| Compound | Theory | ΔE_v (YF3 relative to Ba2ZrO4) [eV] |
|---|---|---|
| orthorhombic YF3 (010) on top of tetragonal Ba2ZrO4 (001) | ML-r²SCAN+rVV10 with HSE06 band edges | -4.73 |